Approximate values from a learned model for real and hypothetical materials (not simulated directly).

Crystal	Symmetry	Method	Electron band mass [m_e]
Ca1 O8 P2 Pd1	No. 15	ML-r2SCAN	2.70